# Learned estimates of DFT results for real and hypothetical materials

With ML-DFT (r2SCAN), we obtain for monoclinic Sr₃YGa₂Sn₂Pd₁₂ (No. 12) a reflectivity at 633 nm of 54 %. Calculations on Ni(Cl2H4)3(ClO3)2 (P-3c1) with ML-r2SCAN+rVV10 yield a fractional change in magnetic moment per fractional change in volume of 0.0. With ML-r2SCAN and r2SCAN+rVV10, we obtain for monoclinic TlZnSbCl₁₀ (No. 12) an index of refraction of 1.9. With ML-hybrid DFT (HSE06), we obtain for Ba2CaTeO6 (C2/m) an estimated lowest direct bandgap including spin-orbit interaction of 5.4 eV. With ML-r2SCAN+rVV10 shifted to the HSE06 gap, we obtain for monoclinic ordered SrSn₀.₅Ge₀.₅Te₂ (No. 10) a birefringence at a wavelength of 589 nm of 0.4. Calculations on triclinic Ca₂LaMn₄Pt₄ (No. 2) with ML-DFT (r2SCAN) yield a DOS(EF) of 0.49 per eV per atom. Calculations on trigonal FeCoB₃S₄O₁₉ (No. 156) with ML-r2SCAN+U yield a gravimetric heat capacity at constant volume (298 K) of 0.71 kJ/(kg K). Calculations on monoclinic CdSn₃HgTe₃Se₈ (No. 5) (at 300 K) with ML-r2SCAN+rVV10 yield a percent 4-phonon contribution to τ⁻¹ of heat-carrying phonons of 15. Calculations on monoclinic Ca₂IrMoO₆ (No. 14) with ML-r2SCAN+U yield a mean sound velocity vm of 3.8 km/s. With ML-r2SCAN+SOC, we obtain for triclinic ordered TlPdI₁.₅Cl₁.₅ (No. 1) a valence-band linear Rashba/Dresselhaus spin-splitting coefficient of 0.139 eV Å. Calculations on orthorhombic Ba₂Th₄Al₇Zn₇ (No. 59) with ML-DFT (r2SCAN) yield a volume of 23 Å3/atom. Calculations on monoclinic Sr₂TlPb₅ (No. 15) with ML-r2SCAN+rVV10 yield a cohesive energy Ec of 3.0 eV/atom. With ML-r2SCAN+rVV10 shifted to the HSE06 gap, we obtain for monoclinic Cs₂SiTeSe₂ (No. 12) a birefringence at a wavelength of 589 nm of 0.3. With ML-DFT (r2SCAN), we obtain for tetragonal SrNbNiAs₂ (No. 119) a maximum local moment m_max of 0.34 μB. With ML-r2SCAN+SOC, we obtain for orthorhombic AuAlTe₂ (No. 72) a spin-splitting parameter α of the conduction band of 0.000 eV Å. With ML-DFT (r2SCAN), we obtain for monoclinic IrPO₄ (No. 8) a minimum lattice contribution to the thermal conductivity of 1.3 W/(m K). Calculations on hexagonal Y₃Mg₃Pt₂Si (No. 189) with ML-DFT (r2SCAN) yield an absorption cross section per unit volume of a small sphere in water from 700 to 1350 nm of 5.5 μm²/μm³. Calculations on NiIr5Ga6 (Cmmm) with ML-DFT (r2SCAN) yield a spin polarisation at the Fermi level of 3 %. Calculations on Pu4SiTe5 (C2/m) with ML-r2SCAN+rVV10 yield a minimum Drude plasma frequency over polarization directions of 0.4 eV. With ML-DFT (r2SCAN), we obtain for tetragonal Mg₄Zn₃Se (No. 123) a wavelength at the reflectance minimum of 477 nm. With ML-DFT (r2SCAN), we obtain for orthorhombic Ti₅In₂Si₂ (No. 64) an optical dielectric constant (imaginary part, 633 nm) of 19. Calculations on the Cu₂MgSiS₄(010)/CuInSe₂(101) heterojunction with ML-r2SCAN+rVV10 with HSE06 band edges yield a conduction band offset of Cu₂MgSiS₄ with respect to CuInSe₂ of 1.9 eV. With ML-DFT (r2SCAN), we obtain for orthorhombic Nb₅Mn₃ (No. 65) a width of the hyperbolic region of 0.00 eV. With ML-DFT (r2SCAN), we obtain for tetragonal FeRh₂Te (No. 139) an absorptive part of the interband relative permittivity at 3 eV of 18. Calculations on orthorhombic La₃Hf₃AlRh₃W₉ (No. 23) with ML-DFT (r2SCAN) yield a cohesive energy including spin-orbit coupling of 6.5 eV/atom. Calculations on trigonal TmAgSe₂ (No. 164) with ML-r2SCAN+rVV10 yield a largest phonon DOS gap of 1 cm-1. Calculations on Sc13In3Co2Au7 (R-3m) with ML-DFT (r2SCAN) yield a crystallographic density Dx of 8.1 g/cm3. With ML-r2SCAN+rVV10, we obtain for Ca3Ga7BiP8 (P21) a cohesive energy Ec of 3.8 eV/atom. With ML-r2SCAN shifted to the HSE06 gap, we obtain for tetragonal Rb₂ZnF₄ (No. 139) a n∞ of 1.47. Calculations on Y₂Si₂O₇(110) grown on KHoS₂(101̄1) with ML-r2SCAN+rVV10 yield a shortest interfacial contact distance of 2.3 Å. With ML-DFT (r2SCAN), we obtain for MnIrPtGa (Pmmm) a Fermi-surface rms average of vF of 6.0 ×10⁵ m/s. Calculations on monoclinic Ce₆As₃Se₂S (No. 12) with ML-r2SCAN+rVV10 yield a ħω of the lowest plasmon of 10 eV.